Estimates, from a fitted model

For each compound: ML-estimated formation enthalpy [eV/atom]; ML-estimated thermal conductivity κ [W/(cm K)]
Sr2TeS: -2.2, 0.0421
Zr3SiSe8: -1.3, 0.0158
Pd2Au intermetallic: -0.05, 0.79
Co3Bi: 0.15, 0.130
S4F4: -1.0, 0.0195
SrCo2O4 (strontium cobalt oxide): -1.9, 0.051
Sn2Ni7 intermetallic: -0.21, 0.439
Na9Ce2Au3O12 (sodium cerium gold oxide): -1.8, 0.0206